Compound & Symmetry & Case & Method & Remark & Result \\
\hline
KBeAl$_2$ZnGe$_3$As$_5$ & I$\bar{4}$2m, #121 & - & ML-r2SCAN+rVV10 & - & bulk elastic modulus 57 GPa \\
non-crystalline TeCaO$_x$N$_y$ (Te:Ca = 82:18, O:N = 82:18) & - & - & ML-r2SCAN+rVV10 & a learned potential made the glass & formation energy -1.26 eV atom⁻¹ \\
MnNi$_3$ & P6$_3$/mmc, #194 & - & ML-r²SCAN & - & intraband plasma frequency 5.41 eV \\
Ni$_4$Pd$_5$Cu & P4/m, #83 & - & ML-r²SCAN & - & G-modulus 68 GPa \\
amorphous Ta66Si34 oxide & - & - & ML-r2SCAN+rVV10 & a learned potential made the glass & gravimetric density 5.72 g/cm3 \\
Ba$_7$Nb(BO$_3$)$_6$ & R$\bar{3}$, #148 & - & ML-r²SCAN & - & high-frequency relative permittivity 3.31 \\
ML SnSe supported on Al(100) & - & - & ML-r2SCAN+rVV10 with HSE06 band edges & this method failed a lab check & n-type Schottky barrier 0.70 eV \\
CH$_8$BeF$_4$NaNO & P2$_1$/c, #14 & - & ML-r2SCAN+rVV10 & without LO-TO splitting & top zone-centre optical mode 3705 cm^-1 \\
Fm-3m Pt(100) on F-43m CuI(110) & - & - & ML-r2SCAN+rVV10 & this method failed a lab check & W$_{sep}$ 1.72 J/m2 \\
IrZn$_2$(010) surface & Cmcm, #63 & - & ML-r²SCAN & - & work function 4.29 eV \\
Rh3WO9 & Pmm2 & neutral O vacancy, O-rich & ML-r²SCAN & - & formation energy 2.10 eV \\
Pd4InSb12 & R-3m & - & ML-r²SCAN & - & intraband plasma frequency 3.62 eV \\